cubic SiGe(110)/tetragonal Tb2O2Te(101) heterostructure
functional: ML-r2SCAN+rVV10 with HSE06 band edges
remark: 4f levels left out
valence offset (film less substrate): 0.21 eV

hexagonal BaAgP(10-10)/hexagonal MoS2(0001) heterostructure
functional: ML-r2SCAN+rVV10 with HSE06 band edges
valence offset (film less substrate): 1.18 eV

I23 Bi12GeO20(110) on Fd-3m C(111)
functional: ML-r2SCAN+rVV10 with HSE06 band edges
valence offset (film less substrate): 0.14 eV

chalcopyrite CuBS2(110)/cubic Si(100) heterostructure
functional: ML-r2SCAN+rVV10 with HSE06 band edges
valence offset (film less substrate): -0.83 eV